| Compound | Symmetry | System | Functional | Result |
|---|---|---|---|---|
| B14O | R3m | temperature: 300 | ML-r²SCAN | directionally averaged lattice thermal conductivity κl at 300 K for a monoisotopic composition (Peierls–Boltzmann equation, r2SCAN) 114 W/m·K |
| MoGdO4Br | P-1 | at T = 300 K | ML-r²SCAN | isotopically pure lattice thermal conductivity 1.12 W/m·K |
| SnCr2O4 | R-3m | at T = 300 K | ML-r2SCAN+U | isotopically pure lattice thermal conductivity 11.6 W/m·K |
| Mo3GaMgLiO12 | P-1 | - | ML-r²SCAN | directionally averaged lattice thermal conductivity κl at 300 K for a monoisotopic composition (Peierls–Boltzmann equation, r2SCAN) 1.44 W/m·K |